Estimated by a model fitted to DFT

monoclinic HfO2, vacancy of O next to interstitial N / estimated HSE06 / charge-conserving binding energy for v_O(+2) + N_i(-3) → v_O–N_i(-1) 3.81 eV
4H-SiC, Be on Si's site next to Sn on Si's site / ML-HSE06 (remark: shallow levels aren't counted) / ε(0/-1) − E_V 0.44 eV